Rough figures, taken from calculations and perturbed at random.

For V_Ta-mediated Zn_Ta diffusion in bcc Ta, the energy barrier for three-dimensional migration at the approximate r²SCAN level of theory is about 0.6 eV.
For reference, the approximate r²SCAN migration barrier height along [1 0 0] for Ag migration by the interstitial mechanism in HfZrO4 (Pc, ordered ferroelectric, charge +2, unpaired electrons: 1) is about 1.66 eV.
The entry for V_B-mediated In_B diffusion in zinc-blende BAs (3- charge state) (remark: The r2SCAN search in 216 sites also met a path whose top is at only about 3.4 eV) records the approximate r²SCAN energy barrier for three-dimensional migration as 4.08 eV.
Estimated migration barrier in the (1 0 0) plane for Ge interstitial migration in monoclinic ZrO2 (neutral charge state) (approximate HSE06): about 2.06 eV.
We report the approximate r²SCAN energy barrier for three-dimensional migration for Li migration by the interstitial mechanism in Y3Al5O12 (Ia-3d, garnet, charge +1) as about 0.35 eV.
For Mg interstitial migration in AlAs (2+ charge state), the approximate r²SCAN energy barrier for three-dimensional migration is 0.8 eV.
For reference, the approximate r²SCAN energy barrier for three-dimensional migration for K interstitial migration in fluorite-type CaF2 (1+ charge state) is 2.4 eV.
The approximate HSE06 result for the migration barrier height along [0 0 1] of H interstitial migration in polar orthorhombic HfO2 (1+ charge state) is about 1.0 eV.
What does approximate r²SCAN give for the migration energy barrier E_mig (for transport at least along [1 2 0]) of V_Si-mediated As_Si diffusion in 4H-SiC (1+ charge state) (remark: The program warned of excitonic_instability at the lowest form or on the highest hop, so an electronic state may not be the lowest; At the highest saddle the closed shell isn't the lowest electronic state; If the spin changes on the way, to 2 unpaired electrons, the barrier in r2SCAN could be as low as 5.51 eV)? about 6.43 eV.
Going by approximate r²SCAN, the migration barrier in the (1 -1 2) plane for Au interstitial migration in rhombohedral LaAlO3 (1- charge state) should be 1.00 eV.
Note that the approximate HSE06 migration barrier in the (0 0 1) plane for vanadium interstitial migration in 4H-SiC (2+ charge state, unpaired electrons: 3) is 3.4 eV.
With the approximate HSE06 functional, the migration barrier in the (0 0 1) plane for W interstitial migration in tetragonal SnO (3+ charge state, unpaired electrons: 1) (remark: r2SCAN's barrier changed by +0.41 eV from the smaller supercell to the larger, so it may not be converged in the cell's size) works out to 2.12 eV.
The energy barrier for three-dimensional migration for V_As-mediated Se_As diffusion in AlAs (2- charge state), according to approximate r²SCAN, is about 2.89 eV.
For In interstitial migration in tetragonal SrTiO3 (3+ charge state), the energy barrier for three-dimensional migration at the approximate r²SCAN level of theory is 0.68 eV.
Note that the approximate HSE06 energy barrier for three-dimensional migration for V_In-mediated La_In diffusion in InP (3- charge state) (remark: The r2SCAN search in 216 sites also met a path whose top is at only about 1.9 eV) is 1.9 eV.
